{"compound": "Er3Si5 on GaN(000-1)", "method": "ML-r2SCAN meta-GGA", "interface energy per unit area [J m⁻²]": 0.05}
{"compound": "Nb (110)/Y2SiO5 (001) interface", "method": "ML-r²SCAN+rVV10 with HSE06 band edges", "barrier height Φ_Bn [eV]": 2.40}
{"compound": "orthorhombic As2Se9P2", "space_group": "Pbcn", "method": "ML-r²SCAN+U", "remark": "without LO-TO splitting", "highest optical phonon frequency at Γ [cm⁻¹]": 460}
{"compound": "cubic TaN (100)/rhombohedral KNdTe2 (0001)", "method": "ML-r²SCAN+rVV10", "remark": "this method failed a lab check", "work per unit area to separate the interface into two free surfaces [J m⁻²]": 0.31}